At the ML-r²SCAN+rVV10 with HSE06 band edges level, InP(111)B covered by BeTe(111)B shows a conduction-band offset (film minus the substrate) of 1.20 eV.
According to ML-r²SCAN+rVV10 with HSE06 band edges, BiI3(01-12) covered by Mg4Ta2O9(0001), fit 2 has a conduction-band offset (film minus the substrate) of 3.42 eV.
According to ML-r²SCAN+rVV10 with HSE06 band edges, CaF2(110) covered by KI(100) has a conduction-band offset (film minus the substrate) of -1.25 eV.
At the ML-r²SCAN+rVV10 with HSE06 band edges level, ScF3(110) covered by KH(110) shows a conduction-band offset (film minus the substrate) of 0.85 eV.
At the ML-r²SCAN+rVV10 with HSE06 band edges level, CuBS2(101) covered by Cu2CdSiSe4(010) shows a conduction-band offset (film minus the substrate) of -1.27 eV.
According to ML-r²SCAN+rVV10 with HSE06 band edges, BaCu2S2(100) covered by NaCl(100) has a conduction-band offset (film minus the substrate) of 1.19 eV.
At the ML-r²SCAN+rVV10 with HSE06 band edges level, KInTe2(110) covered by SrAu2O4(112) shows a conduction-band offset (film minus the substrate) of 0.35 eV.
At the ML-r²SCAN+rVV10 with HSE06 band edges level, ZnSe(100) covered by SrO(100), fit 2 shows a conduction-band offset (film minus the substrate) of 1.05 eV.
According to ML-r²SCAN+rVV10 with HSE06 band edges, MgF2(110) covered by KrF2(101) has a conduction-band offset (film minus the substrate) of -4.32 eV.
At the ML-r²SCAN+rVV10 with HSE06 band edges level, LiRhO2(0001) covered by tetragonal GeO2(100) shows a conduction-band offset (film minus the substrate) of -2.46 eV.
At the ML-r²SCAN+rVV10 with HSE06 band edges level, SrZn2As2(10-11) covered by CsH(100) shows a conduction-band offset (film minus the substrate) of 0.12 eV.
At the ML-r²SCAN+rVV10 with HSE06 band edges level, Si(110) covered by Sc2S3(001), fit 2 shows a conduction-band offset (film minus the substrate) of -0.36 eV.
At the ML-r²SCAN+rVV10 with HSE06 band edges level, Ia-3 Gd2O3(110) on P63mc ZnO(0001)A, fit 2 (remark: 4f levels left out) shows a conduction-band offset (film minus the substrate) of 2.34 eV.
At the ML-r²SCAN+rVV10 with HSE06 band edges level, SrMg2Sb2(0001) covered by cubic ZnS(110) shows a conduction-band offset (film minus the substrate) of 0.49 eV.
At the ML-r²SCAN+rVV10 with HSE06 band edges level, PrOBr(001) covered by Sr2In2O5(100) (remark: 4f levels left out) shows a conduction-band offset (film minus the substrate) of -1.14 eV.
At the ML-r²SCAN+rVV10 with HSE06 band edges level, CoAl2O4(100) covered by PbS(100) shows a conduction-band offset (film minus the substrate) of -2.75 eV.
At the ML-r²SCAN+rVV10 with HSE06 band edges level, BAs(110) covered by MgRh2O4(111) shows a conduction-band offset (film minus the substrate) of 0.25 eV.
According to ML-r²SCAN+rVV10 with HSE06 band edges, DyCl3(010) covered by AlP(110), fit 2 (remark: 4f levels left out) has a conduction-band offset (film minus the substrate) of -0.08 eV.
According to ML-r²SCAN+rVV10 with HSE06 band edges, Rh2S3(100) covered by CuBr(110) has a conduction-band offset (film minus the substrate) of 0.79 eV.
According to ML-r²SCAN+rVV10 with HSE06 band edges, Pb2O3(10-1) covered by InGaP2(100) [zincblende (110)] has a conduction-band offset (film minus the substrate) of 0.80 eV.
According to ML-r²SCAN+rVV10 with HSE06 band edges, Gd2Ti2O7(110) covered by CaMnO3(100) (remark: 4f levels left out) has a conduction-band offset (film minus the substrate) of -2.43 eV.
At the ML-r²SCAN+rVV10 with HSE06 band edges level, InGaZnO4(11-20) covered by NaI(110) shows a conduction-band offset (film minus the substrate) of 2.35 eV.
At the ML-r²SCAN+rVV10 with HSE06 band edges level, KO(110) covered by tetragonal GeO2(100) shows a conduction-band offset (film minus the substrate) of -3.12 eV.
According to ML-r²SCAN+rVV10 with HSE06 band edges, BaSnO3(100) covered by InTaO4(010) has a conduction-band offset (film minus the substrate) of 2.13 eV.